Machine-learning estimates (not simulated directly)

Calculations on amorphous TiO₂-ZrO₂-Ta₂O₅ (32 mol% ZrO₂ and 10.5 mol% Ta₂O₅, balance TiO₂) with ML-r²SCAN+rVV10 (remark: a learned potential made the glass) yield a formation energy per atom of -3.35 eV/atom.